ML estimates for materials that may not exist.

## Rb<sub>2</sub>EuCl<sub>4</sub> (I4/mmm)
ML-HSE06 results
estimated band gap: 2.7 eV

## YTa4Ga3O16 (C2/c)
ML-HSE06 results
estimated band gap: 5.3 eV